# Properties predicted by machine learning for possibly hypothetical materials (not calculations)

According to ML-r2SCAN+rVV10, La3Pt2 in R-3 has a formation energy from the elements of -1.0 eV/atom.
According to ML-r²SCAN, DyIrIn in #189 has a formation energy from the elements of -0.8 eV/atom.
According to ML-r²SCAN, Zr4InS3 in #221 has a formation energy from the elements of -1.3 eV/atom.
According to ML-r²SCAN, Hf5NbSnC5 in #164 has a formation energy from the elements of -0.9 eV/atom.
At the ML-r²SCAN level, LaGaAu2Al2 in #164 shows a formation energy from the elements of -0.6 eV/atom.
At the ML-r2SCAN+rVV10 level, Rb2HgPo2 in #12 shows a formation energy from the elements of -0.7 eV/atom.
According to ML-r²SCAN, Sc4Hf3N8 in #139 has a formation energy from the elements of -2.0 eV/atom.
At the ML-r²SCAN level, Hf3Te(PO4)6 in #146 shows a formation energy from the elements of -2.7 eV/atom.
At the ML-r²SCAN level, SrPtCuSb2 in #12 shows a formation energy from the elements of -0.7 eV/atom.
According to ML-r2SCAN+rVV10, CsNa3Al4Te8 in #49 has a formation energy from the elements of -0.8 eV/atom.
At the ML-r²SCAN level, Mg5Ni6B in #65 shows a formation energy from the elements of -0.2 eV/atom.
According to ML-r²SCAN, Hf3Mg8NbAl4N10 in #87 has a formation energy from the elements of -1.1 eV/atom.
At the ML-r²SCAN level, Cs2Sc5Ag3I12F8 in #14 shows a formation energy from the elements of -2.3 eV/atom.
According to ML-r²SCAN, Ni2RhIr2 in R3m has a formation energy from the elements of 0.0 eV/atom.
At the ML-r2SCAN+rVV10 level, K10Cl3F2 in #160 shows a formation energy from the elements of -1.6 eV/atom.
At the ML-r2SCAN+rVV10 level, C14H16Li2O2S4 in #15 shows a formation energy from the elements of -0.2 eV/atom.